Estimated by a model fitted to DFT

Q: What does surrogate r²SCAN+rVV10 give for rock-salt ThP(100) grown on lorándite TlAsS2(001) (remark: this method failed a lab check: work of separation)?
A: The work of separation W_sep is 1 J/m^2.

Task: estimate the surrogate r²SCAN+rVV10 result for cubic TmAu(110) grown on tetragonal LaCuOSe(100) (remark: this method failed a lab check: work of separation).
Answer: work of separation W_sep 1.66 J/m^2

Task: estimate the surrogate r²SCAN+rVV10 result for orthorhombic Cs2S3(110) grown on orthorhombic Ag3AsS4(010).
Answer: work of separation W_sep 0.37 J/m^2

Q: What does surrogate r²SCAN+rVV10 give for orthorhombic FeAl3Si2(100) grown on PuBr3-type DyCl3(001) (remark: this method failed a lab check: work of separation)?
A: The work of separation W_sep is 0.42 J/m^2.

Task: estimate the surrogate r²SCAN+rVV10 result for tetragonal Ti2N(111) grown on orthorhombic GeS(100) (remark: this method failed a lab check: work of separation).
Answer: work of separation W_sep 2.59 J/m^2

Task: estimate the surrogate r²SCAN+rVV10 result for orthorhombic PtSi(011) grown on perovskite Ti3AlC(111).
Answer: work of separation W_sep 3.54 J/m^2

Q: What does surrogate r²SCAN+rVV10 give for tetragonal NbAs(001) grown on trigonal Hf2N2S(01-11) (remark: this method failed a lab check: work of separation)?
A: The work of separation W_sep is 2.51 J/m^2.

Task: estimate the surrogate r²SCAN+rVV10 result for Cmcm TiSi2(001) on Pm-3m BaMoO3(110).
Answer: work of separation W_sep 1.6 J/m^2